Predictions of a model fitted to DFT for possibly hypothetical materials (not first-principles results).

compound & symmetry & functional & estimated minimum direct band gap [eV] \\
\hline
tetragonal Li2CdSiTe4 & I-42m & ML-DFT-r2SCAN & 1.71 \\